Estimates for ideal, clean interfaces

I4/mmm Ca2ZnN2(001) on Aem2 Bi2TeO5(100) / ML-predicted r²SCAN+rVV10 / work of separation per unit area: 0.69 J/m2
Bi2MgO6(101)/TiS2(0001) interface / ML-predicted r²SCAN+rVV10 / work of separation per unit area: 0.49 J/m2
FeRh(110)/CoSi2(111) interface / ML-predicted r²SCAN+rVV10 / work of separation per unit area: 3.64 J/m2
HoTl(100)/TbHg(111) interface / ML-predicted r²SCAN+rVV10 / work of separation per unit area: 2.56 J/m2
Ca-terminated CaZrO3(010)/Rh(111) interface / ML-predicted r²SCAN+rVV10 (remark: this method failed a lab check: a work of adhesion's change between two substrates) / interface separation energy: 1.36 J/m2
Pnma Ni2Si(001) on P-62m Pt2Ge(10-10) / ML-predicted r²SCAN+rVV10 / work of separation per unit area: 3.54 J/m2
Fd-3m TiW(110) [bcc (110)] on Pnnm OsSb2(010) / ML-predicted r²SCAN+rVV10 (remark: this method failed a lab check: work of separation) / work of separation per unit area: 3.19 J/m2
HfRu(100)/Mg2PN3(100) interface / ML-predicted r²SCAN+rVV10 (remark: this method failed a lab check: work of separation) / work of separation per unit area: 2.3 J/m2
P-6m2 MoC(10-10) on P63/mmc Co(10-10) / ML-predicted r²SCAN+rVV10 / work of separation per unit area: 4.87 J/m2
Ta(110)/SrZrN2(10-14) interface / ML-predicted r²SCAN+rVV10 (remark: this method failed a lab check: work of separation) / work of separation per unit area: 1.93 J/m2
TiIr3(100)/YScO3(100) interface / ML-predicted r²SCAN+rVV10 (remark: this method failed a lab check: work of separation) / work of separation per unit area: 2.25 J/m2
hexagonal Co(10-10)/AlN(11-20) interface / ML-predicted r²SCAN+rVV10 (remark: this method failed a lab check: work of separation) / work of separation per unit area: 2.16 J/m2